Task: estimate the ML-DFT-r2SCAN result for a neutral missing Sr atom in tetragonal SrRh₄Al₂ [I4/mmm] (under strontium-rich conditions).
Answer: formation energy 2.90 eV

Task: estimate the ML-DFT-r2SCAN result for a neutral C vacancy in ScC [Pmmn] (C-rich).
Answer: formation energy 1.04 eV

Q: What does ML-DFT-r2SCAN give for a neutral missing Cd atom in triclinic Al₂Cd₇Sb₂Te₃Se₄ [P1̄] (under cadmium-rich conditions)?
A: The formation energy is 1.84 eV.

Task: estimate the ML-DFT-r2SCAN result for a neutral N vacancy in Hf3ZrN4 [Cmmm] (N-rich).
Answer: formation energy 3.36 eV

Q: What does ML-DFT-r2SCAN give for a neutral Ca vacancy in Ca6Sn2As9 [Fmm2] (Ca-rich)?
A: The formation energy is 4.08 eV.

Task: estimate the ML-DFT-r2SCAN result for a neutral missing vanadium atom in orthorhombic Sc₄VNiB₃W [Amm2] (under vanadium-rich conditions).
Answer: formation energy 2.37 eV

Task: estimate the ML-DFT-r2SCAN result for a neutral missing N atom in tetragonal ThBeAsN [P4/nmm] (under nitrogen-rich conditions).
Answer: formation energy 4.11 eV

Q: What does ML-DFT-r2SCAN give for a neutral missing Ag atom in orthorhombic LaPd₂Ag [Pna2₁] (under silver-rich conditions)?
A: The formation energy is 0.74 eV.

Q: What does ML-r2SCAN+rVV10 give for a neutral missing In atom in triclinic MgInAlS₄ [P1̄] (under indium-rich conditions)?
A: The formation energy is 4.82 eV.

Q: What does ML-DFT-r2SCAN give for a neutral missing Y atom in triclinic Y₁₃Pd₁₀Au₃Sn₁₃ [P1] (under yttrium-rich conditions)?
A: The formation energy is 3.01 eV.

Q: What does ML-DFT-r2SCAN give for a neutral missing N atom in trigonal Na₂TiN₂ [P3̄m1] (under nitrogen-rich conditions)?
A: The formation energy is 2.16 eV.

Q: What does ML-DFT-r2SCAN give for a neutral missing Ra atom in orthorhombic Ra₄La₂Zn₆O₁₃ [Fmmm] (under radium-rich conditions)?
A: The formation energy is 7.39 eV.